1. Y$_{2}$Au$_{2}$NiSi (No. 156): ML-r²SCAN largest principal value of ω$_{p}$ 4.2 eV